{"compound": "a-GeO2-WO3-TiO2-Bi2O3 (molar ratio 58.9:28.4:11.2:1.5)", "method": "ML-r2SCAN+rVV10", "remark": "a learned potential made the glass", "formation energy [eV/atom]": -2.00}
{"compound": "a-S38Si31Te31", "method": "ML-r2SCAN+rVV10", "remark": "a learned potential made the glass", "formation energy [eV/atom]": -0.35}